Properties predicted by machine learning for possibly hypothetical materials (not first-principles results):

## melt-quenched amorphous B–Ti–O (30.8 at.% B, 7.7 at.% Ti and 61.5 at.% O)
ML-r2SCAN meta-GGA results
remark: a learned potential made the glass
static relative permittivity εr: 5.66

## melt-quenched amorphous Hf–B–Zr–O (18.3 at.% Hf, 10.9 at.% B, 6 at.% Zr and 64.9 at.% O)
ML-r2SCAN meta-GGA results
remark: a learned potential made the glass
static relative permittivity εr: 15.1

## melt-quenched amorphous Hf–Sc–Te–O (17.5 at.% Hf, 10.2 at.% Sc, 7.4 at.% Te and 65 at.% O)
ML-r2SCAN meta-GGA results
remark: a learned potential made the glass
static relative permittivity εr: 18.5

## a-Ta7B3 (mass density 2.537 g cm⁻³)
ML-r2SCAN meta-GGA results
remark: a learned potential made the glass
static relative permittivity εr: 17.7

## melt-quenched amorphous BN (atomic ratio B:N = 49:51, mass density 2.151 g cm⁻³)
ML-r2SCAN meta-GGA results
remark: a learned potential made the glass
static relative permittivity εr: 5.98

## melt-quenched amorphous BiGeSe (atomic ratio Bi:Ge:Se = 34:33:33)
ML-r2SCAN meta-GGA results
remark: a learned potential made the glass
static relative permittivity εr: 29.1

## melt-quenched amorphous Hf–Ta–O (17.7 at.% Hf, 13.4 at.% Ta and 68.9 at.% O)
ML-r2SCAN meta-GGA results
remark: a learned potential made the glass
static relative permittivity εr: 18.8

## melt-quenched amorphous Al–Si–Zn–O (26.7 at.% Al, 10.3 at.% Si, 1.1 at.% Zn and 61.8 at.% O)
ML-r2SCAN meta-GGA results
remark: a learned potential made the glass
static relative permittivity εr: 7.29

## melt-quenched amorphous AsSeS (atomic ratio As:Se:S = 31:16:53)
ML-r2SCAN meta-GGA results
remark: a learned potential made the glass
static relative permittivity εr: 8.4

## amorphous Si70Ga30 oxynitride with 30% N
ML-r2SCAN meta-GGA results
remark: a learned potential made the glass
static relative permittivity εr: 6.98

## melt-quenched amorphous Sn–Mg–In–Ga–O (18.3 at.% Sn, 8.4 at.% Mg, 5.7 at.% In, 5.7 at.% Ga and 62 at.% O)
ML-r2SCAN meta-GGA results
remark: a learned potential made the glass
static relative permittivity εr: 13.8

## amorphous Ga50In27Al23 oxide
ML-r2SCAN meta-GGA results
remark: a learned potential made the glass
static relative permittivity εr: 11.9

## melt-quenched amorphous In–Ba–Ge–O (16.8 at.% In, 14.3 at.% Ba, 9.8 at.% Ge and 59.1 at.% O)
ML-r2SCAN meta-GGA results
remark: a learned potential made the glass
static relative permittivity εr: 13.4

## melt-quenched amorphous GeSeS (atomic ratio Ge:Se:S = 31:62:7)
ML-r2SCAN meta-GGA results
remark: a learned potential made the glass
static relative permittivity εr: 7.7

## melt-quenched amorphous Zr–Hf–La–O (17.9 at.% Zr, 9.7 at.% Hf, 6.9 at.% La and 65.5 at.% O)
ML-r2SCAN meta-GGA results
remark: a learned potential made the glass
static relative permittivity εr: 22.9

## melt-quenched amorphous Te–Si–O (24.7 at.% Te, 8.7 at.% Si and 66.7 at.% O)
ML-r2SCAN meta-GGA results
remark: a learned potential made the glass
static relative permittivity εr: 15.9

## melt-quenched amorphous Hf–Si–Al–O–N (25.9 at.% Hf, 8.2 at.% Si, 5.1 at.% Al, 30.4 at.% O and 30.4 at.% N)
ML-r2SCAN meta-GGA results
remark: a learned potential made the glass
static relative permittivity εr: 18.6

## amorphous La58Fe42 oxide
ML-r2SCAN meta-GGA results
remark: a learned potential made the glass
static relative permittivity εr: 21.4

## melt-quenched amorphous Bi4TeS5
ML-r2SCAN meta-GGA results
remark: a learned potential made the glass
static relative permittivity εr: 26.2

## melt-quenched amorphous Zn–W–O (23.5 at.% Zn, 13.2 at.% W and 63.2 at.% O)
ML-r2SCAN meta-GGA results
remark: a learned potential made the glass
static relative permittivity εr: 12.0

## melt-quenched amorphous AgGeTeSe (atomic ratio Ag:Ge:Te:Se = 17:15:18:50)
ML-r2SCAN meta-GGA results
remark: a learned potential made the glass
static relative permittivity εr: 18.7

## amorphous As29Ge33Se38
ML-r2SCAN meta-GGA results
remark: a learned potential made the glass
static relative permittivity εr: 15.2

## melt-quenched amorphous Hf–Lu–Zr–O (15.5 at.% Hf, 12 at.% Lu, 7.8 at.% Zr and 64.7 at.% O)
ML-r2SCAN meta-GGA results
remark: a learned potential made the glass
static relative permittivity εr: 18.7

## melt-quenched amorphous Nb–Ba–B–O (18.2 at.% Nb, 11.6 at.% Ba, 5.3 at.% B and 65 at.% O)
ML-r2SCAN meta-GGA results
remark: a learned potential made the glass
static relative permittivity εr: 15.1